These calculated values have been blurred a little, so none is exact

1. monoclinic HfO<sub>2</sub> (space group P2<sub>1</sub>/c), pair made of a lanthanum-on-hafnium substitution and a lanthanum-on-hafnium substitution (LaHf–LaHf): approximate HSE06 (remark: the host may rearrange around La_Hf–La_Hf(0)) E<sub>b</sub> (isolated defects minus complex) for neutral defects 0.98 eV
2. bixbyite In2O3 (space group Ia-3), Ca on In's site: approximate HSE06 (remark: the host may rearrange around Ca_In(+1)) (0/+) defect level above the top of the valence band -0.05 eV
3. beta-Ga<sub>2</sub>O<sub>3</sub> (space group C2/m), pair made of a germanium-on-gallium substitution and an oxygen vacancy defect (GeGa–VO): approximate HSE06 (remark: at or just beyond a band edge in HSE06) (-/+) defect level above the top of the valence band 4.09 eV
4. cubic Y2O3 (space group Ia-3), Al on Y's site next to Zr on Y's site: approximate HSE06 (-/0) defect level above the top of the valence band 5.29 eV
5. molybdenite (MoS<sub>2</sub>) (space group P6<sub>3</sub>/mmc), pair made of a fluorine-on-sulfur substitution and a tungsten-on-molybdenum substitution (FS–WMo): approximate HSE06 E<sub>b</sub> (isolated defects minus complex) for E<sub>F</sub> at the CBM -0.05 eV
6. ZnS (space group F-43m), P migration by the interstitial mechanism, zinc-blende, charge -1: approximate r2SCAN 3D migration barrier 0.43 eV
7. wurtzite AlN, pair made of a silicon-on-aluminum substitution and an yttrium-on-aluminum substitution (SiAl–YAl): approximate HSE06 E<sub>b</sub> (isolated defects minus complex) for (Si<sub>Al</sub>-Y<sub>Al</sub>)<sup>-</sup> from Si<sub>Al</sub><sup>-</sup> + Y<sub>Al</sub><sup>0</sup> 0.72 eV
8. ZrSiO<sub>4</sub> (space group I4<sub>1</sub>/amd), pair made of a nitrogen-on-oxygen substitution and a phosphorus-on-silicon substitution (NO–PSi): approximate HSE06 (2-/0) defect level above the top of the valence band 6.46 eV
9. wurtzite GaN (space group P63mc), Mg on Ga's site next to a vacancy of N: approximate HSE06 (0/2+) defect level above the top of the valence band 0.84 eV
10. monoclinic ZrO<sub>2</sub>, pair made of a silicon-on-zirconium substitution and interstitial fluorine (Si<sub>Zr</sub>–F<sub>i</sub>): approximate HSE06 (remark: Si_Zr–F_i can rearrange into a lower defect; F_i can rearrange into a lower defect) E<sub>b</sub> (isolated defects minus complex) for (Si<sub>Zr</sub>-F<sub>i</sub>)<sup>-</sup> from Si<sub>Zr</sub><sup>0</sup> + F<sub>i</sub><sup>-</sup> 0.32 eV
11. tetragonal SrTiO3 (space group I4/mcm), Nb on Ti's site next to a vacancy of Ti: approximate HSE06 (remark: sensitive to the host's soft mode; the perfect host can distort, which the reference lacks; the host may rearrange around Nb_Ti–v_Ti(0); Nb_Ti–v_Ti can rearrange into a lower defect; the host may rearrange around v_Ti(0); v_Ti can rearrange into a lower defect) E<sub>b</sub> (isolated defects minus complex) for neutral defects 1.76 eV
12. corundum (Al<sub>2</sub>O<sub>3</sub>), pair made of a chlorine-on-oxygen substitution and a fluorine-on-oxygen substitution (ClO–FO): approximate HSE06 (remark: a lower state of Cl_O–F_O(+3) may be missing) E<sub>b</sub> (isolated defects minus complex) for (Cl<sub>O</sub>-F<sub>O</sub>)<sup>3+</sup> from Cl<sub>O</sub><sup>+</sup> + F<sub>O</sub><sup>+</sup> + h⁺ 0.28 eV
13. orthorhombic Si<sub>2</sub>N<sub>2</sub>O, iron diffusing interstitially, +2 charge state, unpaired electrons: 4: approximate HSE06 ΔE<sub>m</sub> ([0 0 1] direction) 0.62 eV
14. C (space group Fd-3m), As on C's site next to S on C's site: approximate HSE06 (remark: As_C–S_C(0) has rearranged away from the named sites; the host may rearrange around As_C–S_C(0); As_C–S_C(-1) has rearranged away from the named sites; the host may rearrange around As_C–S_C(-1)) (-/0) defect level above the top of the valence band 3.17 eV
15. diamond cubic Si, pair made of palladium on a lattice site and interstitial hydrogen (Pd<sub>Si</sub>–H<sub>i</sub>): approximate HSE06 E<sub>b</sub> (isolated defects minus complex) for neutral defects 1.92 eV
16. 4H-SiC (space group P6<sub>3</sub>mc), pair made of a boron-on-carbon substitution and an oxygen-on-carbon substitution (BC–OC): approximate HSE06 E<sub>b</sub> (isolated defects minus complex) for (B<sub>C</sub>-O<sub>C</sub>)<sup>-</sup> from B<sub>C</sub><sup>-</sup> + O<sub>C</sub><sup>0</sup> 0.42 eV
17. rock-salt TiN, migration of the Ag<sub>Ti</sub>–Vac<sub>Ti</sub> pair: approximate r2SCAN 3D migration barrier 3.43 eV
18. c-BN, pair made of a beryllium-on-boron substitution and a carbon-on-nitrogen substitution (BeB–CN): approximate HSE06 (2-/-) defect level above the top of the valence band 3.26 eV
19. Cu2O (space group Pn-3m), N on O's site: approximate HSE06 (-/0) defect level above the top of the valence band 0.21 eV
20. zinc-blende GaSb (space group F-43m), pair made of a silicon-on-antimony substitution and a silicon-on-antimony substitution (SiSb–SiSb): approximate HSE06 E<sub>b</sub> (isolated defects minus complex) for (Si<sub>Sb</sub>-Si<sub>Sb</sub>)<sup>2-</sup> from Si<sub>Sb</sub><sup>-</sup> + Si<sub>Sb</sub><sup>-</sup> -0.23 eV
21. Ag (space group Fm-3m), Zn migration by the vacancy mechanism, fcc, on Ag's site, paired with a vacancy of Ag: approximate r2SCAN 3D migration barrier 0.46 eV
22. ordered crystalline ZnGaInO<sub>4</sub>, vanadium diffusing interstitially, +4 charge state, unpaired electrons: 1: approximate HSE06 (remark: In r2SCAN a form with the displaced host atom further from the guest, or the host further rearranged, lies up to 0.4 eV below the lowest compact form) ΔE<sub>m</sub> ([0 1 0] direction) 1.08 eV
23. ZB GaAs, pair made of a sulfur-on-arsenic substitution and a tellurium-on-arsenic substitution (SAs–TeAs): approximate HSE06 (remark: the host may rearrange around S_As–Te_As(0)) (0/2+) defect level above the top of the valence band 0.66 eV
24. ordered Hf<sub>0.5</sub>Zr<sub>0.5</sub>O<sub>2</sub> (space group Pc), pair made of a magnesium-on-hafnium substitution and a silicon-on-hafnium substitution (MgHf–SiHf), alloy with ordered site occupancy: approximate HSE06 (remark: some electrons of Mg_Hf–Si_Hf(-4) may be the host's own; Mg_Hf–Si_Hf(-4) may not be converged; some electrons of Si_Hf(-2) may be the host's own) E<sub>b</sub> (isolated defects minus complex) for E<sub>F</sub> at the CBM -0.04 eV